Estimated by a model fitted to DFT

The Ga_C substitutional defect in the first coordination shell of an interstitial O atom in 4H-SiC in P63mc was studied in estimated HSE06 (remark: shallow levels aren't counted), where its +1/0 ionization level above the VBM equals 1.17 eV.